amorphous HfAlOxNy (Hf:Al = 86:14, O:N = 86:14) / ML-r2SCAN+rVV10 (remark: a learned potential made the glass) / Young's modulus: 159 GPa
amorphous Al0.79Hf0.14Y0.05Sr0.02O1.56 / ML-r2SCAN+rVV10 (remark: a learned potential made the glass) / Young's modulus: 150 GPa